Rough figures, taken from calculations and perturbed at random

formula, space group, case, method, remark, result
monoclinic ZrO2, P21/c, Ga on Zr's site next to Sr on Zr's site, approximate HSE06, the host may rearrange around Ga_Zr–Sr_Zr(0); the host may rearrange around Sr_Zr(0), Eb for neutral pair from neutral constituents (positive if bound) 1.51 eV
hexagonal gallium mononitride, -, (H_i–Mn_Ga) defect complex, approximate HSE06, -, Eb for neutral pair from neutral constituents (positive if bound) 2.62 eV
4H-carborundum, P63mc, defect pair of vanadium incorporated on the Si sublattice and S incorporated on the C sublattice, approximate HSE06, -, Eb for S_C²⁺ + vanadium_Si⁻ ⇌ (S_C–vanadium_Si)⁺ (positive if bound) 2.02 eV
c-elemental silicon, -, (Mn_i–Ga_Si) defect complex, approximate HSE06, -, Eb for EF at the VBM (positive if bound) 1.36 eV